Rough figures, taken from calculations and perturbed at random

crystal & symmetry & case & theory & remark & charge-state transition level (0/2-) referenced to the VBM [eV] \\
\hline
monoclinic HfO$_2$ & P2$_1$/c & N-Cu pair (N$_{\mathrm{O}}$–Cu$_{\mathrm{i}}$) & approximate HSE06 hybrid DFT & the host may rearrange around N_O–Cu_i(-2) & 6.04 \\